Estimated by a model fitted to DFT

We ran ML-HSE06 on Li on In's site next to Sr on Zn's site in InGaZnO4 (P2/m) (an ordered alloy) and found that its complex binding energy (neutral pair from neutral constituents, isolated defects minus complex) is 0.75 eV. We ran surrogate HSE06 on Si_Al-Li_Al in alpha-Al2O3 (R-3c) and found that its complex binding energy ((Li_Al–Si_Al)^2+ from Li_Al^+ + Si_Al^+, isolated defects minus complex) is 0.09 eV. When Se_N-In_Al in AlN is calculated with surrogate HSE06, the complex binding energy (p-type limit, EF = Ev, isolated defects minus complex) is 0.23 eV. We ran surrogate HSE06 on Nb on Mg's site next to a vacancy of O in MgO (Fm-3m) (remark: shallow levels aren't counted) and found that its E(2+/+) - E_VBM is 3.44 eV.